Rough figures, taken from calculations and perturbed at random.

We report the approximate r²SCAN triple acceptor level (2-/3-) above E_v for Cd on Ga's site next to a vacancy of Ga in wurtzite GaN (P63mc) (remark: Cd_Ga–v_Ga can rearrange into a lower defect) as about 1.37 eV.
Method: approximate HSE06; property: E_b (Fermi level at the valence band maximum, > 0 is attractive); structure: B on Ge's site next to a vacancy of Si in zinc-blende SiGe (F-43m, an ordered alloy); value: 0.35 eV.
Property: valence band offset (AlAs0.0625Sb0.9375 relative to GaSb); system: AlAs0.0625Sb0.9375/GaSb on GaSb(001); approximate HSE06 + SOC value: -0.39 eV.
The predicted valence band offset (PtSeS relative to ZrSSe) for a vertical ZrSSe/PtSeS heterostructure of monolayers (remark: this method failed a lab check: barrier for holes), using approximate r2SCAN+rVV10 with HSE06 band edges, is about -0.6 eV.
Here the valence band offset (In2Se3-tet relative to ZrSe3) for a vertical ZrSe3/In2Se3-tet heterostructure of monolayers (remark: this method failed a lab check: barrier for holes) is given by approximate r2SCAN+rVV10 with HSE06 band edges as about 0.24 eV.
Evaluating the metastable transition level (6+/5+) below E_c for the S_O-W_Hf complex in baddeleyite-type hafnium(IV) oxide (remark: S_O–W_Hf(+6) may not be converged; the host may rearrange around S_O–W_Hf(+6); a level of S_O–W_Hf may be missing) with approximate HSE06 gives about 3.61 eV.
For a system consisting of CuPd(110) on Si2N2O(010) (sinoite structure), the approximate r2SCAN+rVV10 with HSE06 band edges barrier height Φ_Bn is 3.84 eV.
In this work, the impurity energy at the interface relative to the Ge interior for the Cu interstitial at the interface between GaAs and the Ge(110) substrate (areal density 1.46 × 10¹⁴ cm⁻²) (remark: another sort of site lies lower) at the approximate HSE06 level is about -0.1 eV.
Going by approximate r2SCAN (VASP, unrelaxed, k points: 4), the segregation energy relative to the bulk for B for Si in plane 2 (site 2, with 1 Ti and 4 Si as neighbours) at a contact of amorphous Ti0.50Si0.50 on Si, sample 26 should be about -1.04 eV.
Density functional theory with approximate r²SCAN puts the work of separation with slabs frozen at the interface geometry for W3In/Al2O3 (remark: a learned potential made the glass) at 0.91 J/m^2.
Our approximate HSE06 estimate of the E_b (neutral defects, > 0 is attractive) for the Sb_Si-H_i complex in zinc-blende Si0.5Ge0.5 (alloy in an ordered configuration) (remark: Sb_Si–H_i(0) can rearrange into a lower defect; Sb_Si–H_i can rearrange into a lower defect) is about 1.24 eV.
In this work, the work of separation for TiSi2 (111) [Fddd] deposited on LaTe (100) [Fm-3m] at the approximate r2SCAN+rVV10 level is 1.7 J/m^2.
Checked the approximate r²SCAN upper bound on the 3D migration barrier for diffusion of interstitial H in hexagonal trisilicon tetranitride (P63/m, β-phase, -1 charge state) and got about 1.8 eV.
For B for Si in plane 2 (site 2, with 4 Si as neighbours) at a contact of amorphous Ni0.50Si0.50 on Si, sample 3, the segregation energy relative to the bulk expected from approximate HSE06 (Ansatz, unrelaxed, k points: 2) is -0.16 eV.
Question: For B in place of Al or Ga at the interface of AlAs on GaAs(001) (1.56×10¹⁴ per cm²), what is the solute energy within AlAs referenced to that within GaAs in approximate HSE06? Answer: about 0.23 eV.
This section concerns Al- or In-site Sc at the In0.5Al0.5As-on-InP(001) interface (areal density 0.72 × 10¹⁴ cm⁻²), whose bulk-to-interface segregation energy ΔE_seg (InP bulk reference) in approximate r²SCAN is -0.1 eV.
Note on the Sn_Si-F_i complex in elemental silicon: E_b (neutral defects, > 0 is attractive) with approximate HSE06 is about -0.28 eV.
